* amorphous Si70Y30 oxynitride with 47% N: ML-r2SCAN+rVV10 (remark: a learned potential made the glass) mass density 3.63 g/cc
* amorphous Ca63Ta37 oxynitride with 14% N: ML-r2SCAN+rVV10 (remark: a learned potential made the glass) mass density 5.34 g/cc
* a-Si0.89Y0.11O1.775N0.113: ML-r2SCAN+rVV10 (remark: a learned potential made the glass) mass density 2.62 g/cc
* amorphous Ti54Si46 oxynitride with 28% N: ML-r2SCAN+rVV10 (remark: a learned potential made the glass) mass density 3.33 g/cc
* a-As58Sb10Te32: ML-r2SCAN+rVV10 (remark: a learned potential made the glass) mass density 5.37 g/cc
* amorphous 62B2O3–24La2O3–14Al2O3 (mol%): ML-r2SCAN+rVV10 (remark: a learned potential made the glass) mass density 3.67 g/cc
* Zr58W34Si8 metallic glass: ML-r²SCAN (remark: a learned potential made the glass) mass density 9.80 g/cc
* amorphous Ta55Cu45 oxide: ML-r2SCAN+rVV10 (remark: a learned potential made the glass) mass density 7.25 g/cc